These calculated values have been blurred a little, so none is exact.

Approximate dielectric-dependent hybrid with spin–orbit coupling electron barrier from LaScO3 into La0.5Y0.5Sc0.5In0.5O3 for a LaScO3/La0.5Y0.5Sc0.5In0.5O3 heterostructure, pseudomorphic on KTaO3(001) (remark: this method failed a lab check: barrier for electrons): about 0.3 eV.
Within approximate HSE06 with spin–orbit coupling, the electron barrier from CdS0.875Te0.125 into MgSe for a CdSTe (12.5% Te)/MgSe heterostructure, pseudomorphic on InP(001) comes to about 1.36 eV.
In approximate dielectric-dependent hybrid with spin–orbit coupling, the electron barrier from β-Al0.25In0.25Ga1.5O3 into β-In0.25Ga1.75O3 associated with a β-Al0.25In0.25Ga1.5O3/β-(In0.125Ga0.875)2O3 heterostructure, pseudomorphic on β-Ga2O3(−201) is -0.2 eV.
Entry for an InGaP (62.5% In)/In0.3125Ga0.6875As0.3125P0.6875 heterostructure, pseudomorphic on GaAs(001): approximate HSE06 with spin–orbit coupling electron barrier from In0.625Ga0.375P into In0.3125Ga0.6875As0.3125P0.6875 = about 0.0 eV.
The predicted electron barrier from CdS0.75Te0.25 into AlP0.25Sb0.75 for CdS0.75Te0.25/AlP0.25Sb0.75 on MgS0.625Te0.375(110) (remark: this method failed a lab check: barrier for electrons), using approximate HSE06 with spin–orbit coupling, is 1.1 eV.
Applied to BaSnO3/LaSc0.5Y0.5O3 on BaSnO3(001) (remark: this method failed a lab check: barrier for electrons), approximate dielectric-dependent hybrid with spin–orbit coupling gives the electron barrier from BaSnO3 into LaSc0.5Y0.5O3 as about 4.2 eV.
The value we adopt for the approximate HSE06 with spin–orbit coupling electron barrier from CdTe into Hg0.6875Mg0.3125Te of a CdTe/HgMgTe (68.75% Hg) heterostructure, pseudomorphic on CdTe(001) is -0.7 eV.
The electron barrier from CdSe0.5625Te0.4375 into CdS0.1875Se0.0625Te0.75 for a CdSeTe (43.75% Te)/CdS0.1875Se0.0625Te0.75 heterostructure, pseudomorphic on MgTe(001), according to approximate HSE06 with spin–orbit coupling, is 0.30 eV.
Approximate HSE06 with spin–orbit coupling | GaAs0.4375Sb0.5625/AlAs0.9375Sb0.0625 on InP(110) | electron barrier from GaAs0.4375Sb0.5625 into AlAs0.9375Sb0.0625 | 0.14 eV
In the approximate HSE06 with spin–orbit coupling description of an AlAsP (87.5% P)/In0.125Ga0.875P0.9375Sb0.0625 heterostructure, pseudomorphic on AlAs0.125P0.875(001), the electron barrier from AlAs0.125P0.875 into In0.125Ga0.875P0.9375Sb0.0625 is about 0.22 eV.
The approximate dielectric-dependent hybrid with spin–orbit coupling prediction for the electron barrier from β-Al0.5Ga1.5O3 into β-Al1.25In0.5Ga0.25O3 of a β-(Al0.25Ga0.75)2O3/β-Al1.25In0.5Ga0.25O3 heterostructure, pseudomorphic on β-Al0.5Ga1.5O3(010) is -0.18 eV.
Approximate HSE06 with spin–orbit coupling electron barrier from Cd0.6875Mg0.3125S into MgSe for a CdMgS (68.75% Cd)/MgSe heterostructure, pseudomorphic on MgSe(001): about 0.68 eV.
Using approximate HSE06 with spin–orbit coupling, we find that the electron barrier from GaP0.25Sb0.75 into In0.4375Al0.5625As for a GaPSb (75% Sb)/InAlAs (43.75% In) heterostructure, pseudomorphic on InP(110) is about -0.7 eV.
The approximate HSE06 with spin–orbit coupling prediction for the electron barrier from Zn0.5625Mg0.4375S0.8125Te0.1875 into Ge of a Zn0.5625Mg0.4375S0.8125Te0.1875/Ge heterostructure, pseudomorphic on Ge(110) (remark: this method failed a lab check: barrier for electrons) is -0.31 eV.
Within approximate dielectric-dependent hybrid with spin–orbit coupling, the electron barrier from β-Al1.25In0.5Ga0.25O3 into β-Al0.5Ga1.5O3 for a β-Al1.25In0.5Ga0.25O3/β-(Al0.25Ga0.75)2O3 heterostructure, pseudomorphic on β-Ga2O3(001) comes to 0.0 eV.
